Estimates, from a fitted model

For each compound: ML-estimated Vickers hardness [GPa]; ML-estimated volume per atom [Å³]; ML-estimated thermal conductivity [W/(cm K)]; ML-estimated bulk modulus K [gigapascals]
Mn2GaB2 is 7.1 9.6 0.12 129
Ta3C (space group Pnma, No. 62) is 10 14.7 0.28 251
Ce0.75Nd2.25Tl is 1.1 31 0.032 43.1
Tl3PS3 is 0.50 26 0.0045 21.0
Be3Ga2Ge6O18 is 10 12.1 0.069 149
InB6 is 18 9.3 0.36 158
W17Ge31 is 7.6 15.2 0.24 193
Ag0.06Na0.94F (space group Fm-3m, No. 225) is 0.8 12.9 0.048 47.5
Co0.55Pt0.45 (space group Fm-3m, No. 225) is 2.2 13.1 0.57 230
Hf0.8W0.2C is 27 12.0 0.20 268
Hf3Y4Ge6 is 5.1 21 0.11 98
Ru23Al6 is 5.3 13.7 0.24 259
PdMnCoFe is 3.1 13.2 0.35 145
CuTa4C3 is 11 12.3 0.24 267
BiCsS is 0.9 37 0.0056 19.6
PbCuPrS3 is 1.9 22 0.0074 52
FeCs3Cl6 is 0.9 33 0.009 16.2
Rb2Sn(SbSe3)2 is 0.67 32 0.0058 20.9
Co2V (space group P6/mmm, No. 191) is 7.9 11.6 0.18 215
Au2W2HfGd is 5.6 19.0 0.13 167
Cr4Tm2B11 is 24 9.0 0.28 231
Zn2LaC2 is 6.1 14.9 0.11 109
N3Zn3C (space group Fd-3m, No. 227) is 5.7 12.8 0.031 95
Sr3Rh2O8 is 7.2 13.1 0.020 134